ML-DFT-r2SCAN gives monoclinic CuY2 (space group C2/m) an average linear thermal expansivity at room temperature of 11.4 ×10⁻⁶ K⁻¹.

ML-r²SCAN+rVV10 predicts that SnHCl3 (space group P21/c) has an effective mass of holes of 2.41 mₑ.

ML-r²SCAN+rVV10 predicts that amorphous Al96Si4 oxide (remark: a learned potential made the glass) has a Young's modulus of elasticity of 160 GPa.

ML-DFT-r2SCAN predicts that cubic GaZnCuY (space group F-43m) has an estimated electronic band gap of 0.00 eV.